crystal & space group & method & electron band mass [m_0] \\
\hline
CsTaS6 & Cc & ML-r²SCAN+rVV10 & 4 \\
Ag2 Au1 F5 & Immm & ML-r²SCAN+U & 2.1 \\